Machine-learning estimates, not calculations

Si (silicon), Mnᵢ-Pt_Si by ML-predicted HSE → binding energy ((Pt_Si–Mnᵢ)⁻ formed from Pt_Si⁻ + Mnᵢ⁰, positive means attraction) 1.46 eV
SiC (space group F-43m), Ta migration by the interstitial mechanism, 3C, charge +3 by ML-estimated HSE → migration barrier 2.1 eV
wurtzite GaN (space group P63mc), Be on Ga's site next to Nb on Ga's site by ML-HSE → binding energy (neutral defects, positive means attraction) 2.94 eV
rutile tin dioxide, Si_O-S_O by ML-predicted HSE → binding energy ((S_O–Si_O)⁺ formed from S_O⁰ + Si_O⁺, positive means attraction) 1.24 eV
cubic scandium oxide (space group Ia3̄, #206), Re_Sc-Ga_Sc by surrogate HSE → binding energy ((Ga_Sc–Re_Sc)⁰ formed from Ga_Sc⁰ + Re_Sc⁰, positive means attraction) 0.17 eV
2H-tungsten diselenide, Beᵢ-Cl_Se by ML-HSE → binding energy ((Cl_Se–Beᵢ)⁺ formed from Cl_Se⁰ + Beᵢ⁺, positive means attraction) 0.47 eV
HfO2 (space group Pca21), Ti migration by the interstitial mechanism, polar orthorhombic, charge +3 by estimated r²SCAN → migration barrier 2.72 eV
fluorite ceria, Clᵢ-In_Ce by ML-estimated HSE (remark: shallow levels aren't counted) → acceptor level (−/0) above Ev 2.58 eV
cubic boron nitride, Y_B-P_B by ML-predicted HSE → binding energy ((P_B–Y_B)²⁺ formed from P_B²⁺ + Y_B⁰, positive means attraction) 0.3 eV
zinc blende ZnS (space group F4̄3m, #216), Kᵢ-Sc_Zn by ML-HSE (remark: shallow levels aren't counted) → transition level (0/2+) above Ev 2.6 eV
bixbyite In2O3 (space group Ia-3), Hf on In's site next to interstitial N by ML-estimated HSE (remark: shallow levels aren't counted) → double donor level (+/2+) above Ev 1.53 eV
β-gallium oxide (space group C2/m, #12), C_O-As_O by surrogate HSE → binding energy ((As_O–C_O)⁻ formed from As_O⁻ + C_O⁰, positive means attraction) 1.56 eV